Machine-learning estimates, not calculations

estimated HSE06 run on beta-Si3N4 [P63/m], complex of lithium replacing a silicon atom and silicon substituting for nitrogen (remark: shallow levels aren't counted) finished: transition level for -1/-2 relative to the VBM = 3.58 eV
ML-predicted HSE06 run on zinc-blende GaAs, substitutional Cu on the Ga site adjacent to the Cd_Ga substitutional defect (remark: shallow levels aren't counted) finished: ε(-1/-2) − E_V = 0.41 eV
ML-estimated HSE06 run on zincite (ZnO), one Ag atom in place of a host Zn atom with substitutional Te on the O site as its nearest neighbour (remark: shallow levels aren't counted) finished: energy of the 0/-1 transition above the valence band top = 1.57 eV
ML-HSE06 run on alpha-quartz GeO2 [P3121], nearest-neighbour pair of substitutional Cl on the O site and Sr substituting for Ge (remark: shallow levels aren't counted) finished: energy of the +1/0 transition above the valence band top = 1.86 eV
ML-estimated HSE06 run on alpha-Al2O3 [R-3c], complex of a Fe atom occupying an Al site and Sb on the Al site (remark: shallow levels aren't counted) finished: ε(-2/-3) − E_V = 7.22 eV
surrogate HSE06 run on polar orthorhombic HfO2 [Pca21], W occupying one Hf site in the first coordination shell of a vacancy on the Hf sublattice (remark: shallow levels aren't counted) finished: energy of the -4/-5 transition above the valence band top = 5.43 eV
surrogate HSE06 run on silicon, complex of Ge substituting for Si and substitutional Cl on the Si site at nearest-neighbour separation (remark: shallow levels aren't counted) finished: +3/+2 ionization level above the VBM = 0.2 eV
ML-estimated HSE06 run on wurtzite GaN, C at a N site next to a Mo_Ga substitution (remark: shallow levels aren't counted) finished: +1/0 level, VBM-referenced = 2.22 eV